Approximate values from a learned model (not first-principles results)

With ML-HSE06, we obtain for interstitial H in RhF3 (space group R-3c) (remark: further charges may be stable) a transition level above valence band (+1/0) of 2.1 eV.

With ML-HSE06, we obtain for B vacancy in Ca7Hf(BO3)6 (space group R-3) (remark: further charges may be stable) a transition level above valence band (+1/0) of 1.8 eV.

Calculations on Sb incorporated on the Ge sublattice in GeSe2 (space group #43) with ML-r2SCAN+rVV10 with HSE06 band edges (remark: further charges may be stable) yield a transition level above valence band (+1/0) of 1.2 eV.

Calculations on a native O interstitial in O8Sr3Ta2 (space group #166) with ML-r2SCAN with HSE06 band edges (remark: further charges may be stable) yield a transition level above valence band (+1/0) of 0.9 eV.

Calculations on interstitial Na in Na3Al2As3 (space group P21/m) with ML-HSE06 (remark: further charges may be stable) yield a transition level above valence band (+1/0) of 2.0 eV.

Calculations on a missing Pd atom in O6PdSc2Sr (space group #193) with ML-DD-RSH-CAM (remark: further charges may be stable) yield a transition level above valence band (+1/0) of 1.9 eV.

With ML-r2SCAN with HSE06 band edges, we obtain for Be on N's site in BeGa2SiN4 (space group Pna21) (remark: further charges may be stable) a transition level above valence band (+1/0) of 2.9 eV.

Calculations on Ni on Cd's site in Cu2CdGeSe2S2 (space group Fmm2) with ML-r2SCAN with HSE06 band edges (remark: further charges may be stable) yield a transition level above valence band (+1/0) of 0.1 eV.

With ML-r2SCAN with HSE06 band edges, we obtain for Sb incorporated on the Ge sublattice in ordered Mg0.25Zn0.75GeP2 (space group #122) (remark: further charges may be stable) a transition level above valence band (+1/0) of 1.5 eV.

Calculations on a Se antisite on the Mg site in Mg4OSe3 (space group #31) with ML-r2SCAN with HSE06 band edges (remark: further charges may be stable) yield a transition level above valence band (+1/0) of 1.1 eV.

With ML-DD-RSH-CAM, we obtain for Al incorporated on the Zn sublattice in Ag2SnTe4Zn (space group #82) (remark: further charges may be stable) a transition level above valence band (+1/0) of 1.0 eV.

With ML-HSE06, we obtain for La incorporated on the C sublattice in CS35W18 (space group #156) (remark: further charges may be stable) a transition level above valence band (+1/0) of 0.5 eV.

Calculations on Ba on Cs's site in CsNiO2 (space group C2/c) with ML-r2SCAN with HSE06 band edges (remark: further charges may be stable) yield a transition level above valence band (+1/0) of 2.1 eV.

With ML-HSE06, we obtain for an interstitial H atom in ordered ZnSnSb1.5P0.5 (space group #5) (remark: further charges may be stable) a transition level above valence band (+1/0) of 0.5 eV.

With ML-HSE06, we obtain for Sb vacancy in Sr2PaScSb4 (space group P2/m) (remark: further charges may be stable) a transition level above valence band (+1/0) of 0.4 eV.

With ML-DD-RSH-CAM, we obtain for Ag incorporated on the Al sublattice in AlInO3 (space group #194) (remark: further charges may be stable) a transition level above valence band (+1/0) of 1.3 eV.

Calculations on Cl incorporated on the S sublattice in Ra6S5Se (space group #12) with ML-HSE06 (remark: further charges may be stable) yield a transition level above valence band (+1/0) of 3.1 eV.

With ML-HSE06, we obtain for an interstitial H atom in Al33As33BiGa (space group #72) (remark: further charges may be stable) a transition level above valence band (+1/0) of 0.7 eV.

Calculations on O on P's site in Be3P2 (space group Ia-3) with ML-HSE06 (remark: further charges may be stable) yield a transition level above valence band (+1/0) of 1.4 eV.

Calculations on Zn incorporated on the Nb sublattice in InNbO4 (space group #13) with ML-r2SCAN with HSE06 band edges (remark: further charges may be stable) yield a transition level above valence band (+1/0) of 1.1 eV.

Calculations on Mn on Ga's site in Ga2O3 (space group R-3c) with ML-HSE06 (remark: further charges may be stable) yield a transition level above valence band (+1/0) of 2.3 eV.

With ML-HSE06, we obtain for Y incorporated on the Cd sublattice in CdO (space group #225) (remark: further charges may be stable) a transition level above valence band (+1/0) of 0.9 eV.

With ML-HSE06, we obtain for a native Se interstitial in Cd2Se3Sr (space group #164) (remark: further charges may be stable) a transition level above valence band (+1/0) of 0.4 eV.

With ML-HSE06, we obtain for a missing Te atom in Dy2OTe2 (space group #14) (remark: further charges may be stable; 4f levels left out) a transition level above valence band (+1/0) of 1.7 eV.